Neural-network predictions for materials that may not exist.

We ran ML-r2SCAN+U on SrCu4Bi2Ir2O13 (P-6) and found that its stiffness coefficient c$_{12}$ is 99 GPa.
When Ti$_{2}$Rh$_{3}$Ir$_{3}$ (#38) is calculated with ML-DFT-r2SCAN, the absorptive part ε$_{2}$ of the interband dielectric function averaged from 800 to 2500 nm is 37.1.
When a Ti$_{3}$SiC$_{2}$ contact to Si(110) is calculated with ML-r2SCAN with HSE06 band edges (remark: this method failed a lab check), the φ$_{Bp}$ is 0.74 eV.
We ran ML-DFT-HSE06 on Cs$_{15}$Rb$_{3}$Ra$_{2}$Sr$_{4}$Bi$_{10}$ (#2) and found that its estimated smallest direct gap including spin–orbit coupling (SOC) is 0.64 eV.
We ran ML-DFT-r2SCAN on Mg$_{2}$Pa$_{3}$Mn$_{3}$Ga$_{4}$Ru$_{9}$ (#14) and found that its resistivity–mean free path product along the worst axis is 50 ×10⁻¹⁶ Ω m².
When Li$_{2}$B (#164) is calculated with ML-DFT-r2SCAN, the resistivity–mean free path product along the worst axis is 38.8 ×10⁻¹⁶ Ω m².
When Mn$_{3}$GeP$_{4}$ (#8) is calculated with ML-DFT-r2SCAN, the 650 nm reflectance is 46.7 %.
When Rh$_{2}$ZrS$_{5}$ (#164) (calculated at 300 K) is calculated with ML-r2SCAN+rVV10, the isochoric heat capacity per unit volume is 1.90 MJ/(m³ K).
When Ti$_{5}$GaPt$_{4}$ (#8) is calculated with ML-DFT-r2SCAN, the magnetic moment per atom is 0.001 Bohr magnetons per atom.
We ran ML-DFT-r2SCAN on SrRuPtZn2 (I-4m2) and found that its absorptive part ε$_{2}$ of the interband dielectric function averaged from 800 to 2500 nm is 32.7.
We ran ML-r2SCAN+rVV10 on MgInO(PO$_{4}$) (#58) and found that its estimated derivative of the smallest direct gap with respect to ln V is -4.82 eV.
When CsKSb (#11) is calculated with ML-r2SCAN+rVV10, the stiffness coefficient c$_{12}$ is 9 GPa.
We ran ML-DFT-r2SCAN on SrMg$_{8}$ZrAl$_{6}$Zn$_{6}$ (#148) and found that its lowest plasmon energy ħω_pl is 12.7 eV.
When Sc4Si7 (P-6m2) is calculated with ML-DFT-r2SCAN (remark: probably metallic, and in good metals electrons carry most of the heat), the theoretical minimum κ$_{L}$ is 1.33 W m⁻¹ K⁻¹.
When Sn$_{2}$ZrVO$_{6}$ (#14) is calculated with ML-r2SCAN+U, the transverse speed of sound is 3.05 km/s.
When SrZn$_{2}$Ga$_{2}$ (#139) is calculated with ML-DFT-r2SCAN, the resistivity–mean free path product along the best axis is 11.3 ×10⁻¹⁶ Ω m².
We ran ML-DFT-HSE06 on LaSiPO$_{6}$ (#143) and found that its estimated minimum direct band gap is 7.16 eV.
We ran ML-r2SCAN shifted to the HSE06 gap on MgCd$_{2}$O$_{3}$ (#9) and found that its 589 nm birefringence is 0.029.
We ran ML-r2SCAN+U+rVV10 on MgMnCl$_{4}$ (#141) and found that its VB1–VB2 splitting in the spin channel of the VBM is 0.010 eV.
When La$_{3}$Bi$_{5}$O$_{12}$ (#230) is calculated with ML-DFT-r2SCAN, the highest phonon frequency ω$_{max}$ is 621 cm⁻¹.
When Hf$_{4}$As$_{7}$Se$_{17}$ (#143) is calculated with ML-r2SCAN+D4, the magnetic moment per atom is 0.000 Bohr magnetons per atom.
We ran ML-DFT-r2SCAN on La$_{2}$Pd$_{4}$Cu$_{3}$ (#64) and found that its density of states at the Fermi level with spin-orbit coupling is 0.364 per eV per atom.
We ran ML-DFT-r2SCAN on Ba$_{4}$Mg$_{6}$In$_{6}$Ag (#229) and found that its ε″(633 nm) is 18.2.
We ran ML-r2SCAN+rVV10 on CaCd$_{2}$ZnSe$_{4}$ (#82) and found that its electron DOS effective mass is 0.167 m0.